Crystal	Functional	Remark	Work of interfacial separation [J m⁻²]
cubic RbBr (100)/4H-CdBr2 (0001) [4H polytype] interface	ML-r2SCAN+rVV10	this method failed a lab check	0.16
I4/mmm NbGa3(112) on Pnma CaZrO3(100)	ML-r2SCAN+rVV10	this method failed a lab check	1.41
hexagonal Ti2AlC (0001)/orthorhombic AlGaN2 (100) [wurtzite (11-20)] interface	ML-r2SCAN+rVV10	this method failed a lab check	3.75
cubic TiN (100)/monoclinic Ta2O5 (111) interface	ML-r2SCAN+rVV10	this method failed a lab check	1.41
cubic MgAu (100)/hexagonal MoS2 (0001) interface	ML-r2SCAN+rVV10	this method failed a lab check	0.81
rhombohedral Sb (0001)/hexagonal Ru7B3 (10-10) interface	ML-r2SCAN+rVV10	this method failed a lab check	2.56
fergusonite NdNbO4 (110)/cubic BaS (100) interface	ML-r2SCAN+rVV10	this method failed a lab check	0.82
P-AuBr (001)/rhombohedral KBrO3 (11-20) interface	ML-r2SCAN+rVV10	this method failed a lab check	0.19
cubic LaSe (100)/hexagonal Pd2Si (11-21) interface, coincidence cell 2	ML-r2SCAN+rVV10	this method failed a lab check	1.89
hexagonal Ru2B3 (10-10)/hexagonal LaZn5 (10-10) interface	ML-r2SCAN+rVV10	this method failed a lab check	3.39
I4/mcm W2B(001) on I-42m Ag2BaGeTe4(100)	ML-r2SCAN+rVV10	this method failed a lab check	2.38
cubic NaBr (110)/cubic GaN (110) interface	ML-r2SCAN+rVV10	this method failed a lab check	0.62